Estimated by a model fitted to DFT

zircon (ZrSiO₄), substitutional Ag impurity at the Si site paired with a substitutional P impurity at the Zr site
functional: surrogate HSE06
pairing energy (p-type limit, E_F = E_v, energy cost of separating the pair): 0.7 eV

hexagonal GeO₂, substitutional P impurity at the O site paired with a substitutional S impurity at the O site
functional: surrogate HSE06
pairing energy (P_O⁰ + S_O⁰ → (P_O–S_O)⁰, energy cost of separating the pair): 0.65 eV